Machine-learning estimates, not calculations

ML-r2SCAN gives mobile interstitial P, q = +1 in quartz-type GeO2 a migration energy of 1.44 eV.
ML-HSE06 gives Cr at an interstitial site and the Fe_i defect side by side in diamond cubic Si a fixed-charge binding energy (q = +1) of 0.45 eV.
surrogate HSE06 gives Re on Al's site next to a vacancy of Al in wurtzite AlN a binding energy (positive if they attract) (Re_Al(+2) + v_Al(0) → Re_Al–v_Al(+2)) of 1.14 eV.
ML-HSE06 gives Mg on C's site next to interstitial Cu in cubic diamond (C) a binding energy for E_F pinned at the valence band's top of 1.48 eV.
ML-estimated HSE06 predicts that the In_C-V_C pair [-2] in SiC in P63mc (4H) has a hopping barrier for long-range diffusion of 4.74 eV.
ML-HSE06 gives an extra Na atom between lattice sites next to Hf occupying one Si site in beta-Si3N4 in P63/m (remark: shallow levels aren't counted) an energy of the -1/-2 transition above the valence band top of 5.56 eV.
estimated HSE06 gives the first-neighbour pair formed by an interstitial Cu atom and a single Ge atom replacing Si in low quartz (SiO2) (remark: shallow levels aren't counted) a (+1/-1) level measured from the valence band maximum of 5.02 eV.
surrogate HSE06 predicts that iodine at an oxygen site paired with substitutional tin on the yttrium sublattice in bixbyite Y2O3 has a binding energy for E_F pinned at the conduction band's bottom of 0.83 eV.
estimated HSE06 gives diffusing W interstitials with charge +1 in GaN in P63mc (wurtzite) a diffusion barrier of 1.33 eV.
ML-predicted HSE06 gives the nearest-neighbour configuration of an interstitial H atom and a single Ca atom replacing In in bixbyite In2O3 in Ia-3 a binding energy of the complex formed via Ca_In(-1) + H_i(+1) → Ca_In–H_i(0) of 0.74 eV.
ML-predicted HSE06 gives a complex of an indium atom occupying a zinc site and a cobalt atom at an interstitial site in zinc-blende ZnSe in F-43m (remark: shallow levels aren't counted) a +1/0 charge-state transition energy above the VBM of 2.28 eV.
ML-HSE06 gives the Sc_B-V_N complex in h-BN in P63/mmc (remark: shallow levels aren't counted) a 0/-1 charge-state transition energy above the VBM of 3.91 eV.
ML-HSE06 gives Si on La's site next to interstitial Ni in hexagonal La2O3 in P-3m1 (remark: shallow levels aren't counted) a E(+1/-1) − E_VBM of 4.53 eV.
estimated HSE06 predicts that Sb on the Al sublattice in the first coordination shell of Si occupying one Al site in zinc-blende AlAs (remark: shallow levels aren't counted) has a (+2/+1) level measured from the valence band maximum of 0.91 eV.
ML-HSE06 predicts that Mg on Zr's site next to P on Zr's site in Hf0.5Zr0.5O2 in hafnia's polar orthorhombic form, with Hf and Zr in alternate (001) planes has a binding energy of the complex formed via Mg_Zr(0) + P_Zr(+1) → Mg_Zr–P_Zr(+1) of 1.12 eV.
ML-estimated HSE06 predicts that Cd on Si's site next to a vacancy of O in sinoite (Si2N2O) has a binding energy associated with Cd_Si(-2) + v_O(0) → Cd_Si–v_O(-2) of 1.48 eV.